# Estimates from a network trained on simulations for materials that may not exist (not first-principles results)

formula; theory; n-type Schottky barrier height [eV]
copper(001)/magnesium aluminate (001) (spinel type) interface; ML-r²SCAN+rVV10 with HSE06 band edges; 3.1